Machine-learning estimates for materials that may not exist:

We ran ML-DFT-PBEsol on rhombohedral Zr4BiGa3 (space group R-3m, No. 166) and found that its resistivity at 300 K is 50 μΩ cm.
When the monoclinic Na21TiNb7Zn3O33(010) surface (space group P2/c, No. 13) (from the bulk band edges) is calculated with ML-DFT-r2SCAN, the ionization potential is 4.54 eV.
When a neutral Sc vacancy in Sc2SnO2 (space group I4/mmm) (Sc-rich) is calculated with ML-DFT-r2SCAN, the defect formation energy is 6.06 eV.
We ran ML-HSE06+SOC on ZnSe/Al0.5Ga0.5As0.75Sb0.25 on InP(001) (remark: this method failed a lab check) and found that its hole barrier from the first layer into the second is -0.86 eV.
We ran ML-DFT-r2SCAN on hexagonal LaAg2In (space group P63/mmc, No. 194) and found that its plasma frequency is 4.01 eV.
When tetragonal Sr2AgZn7 (space group P-4m2, No. 115) is calculated with ML-DFT-r2SCAN, the bulk modulus is 56 GPa.
We ran ML-r²SCAN with HSE06 band edges on S on Ba's site in BaHf(BO3)2 (space group R-3c) (in the growth that favours it most) (remark: further charges may be stable) and found that its formation energy with Fermi level in mid gap is 2.55 eV.
When AgMg(110) on ZnAl2O4(001) (spinel structure) is calculated with ML-r²SCAN+rVV10 with HSE06 band edges, the electron barrier is 1.72 eV.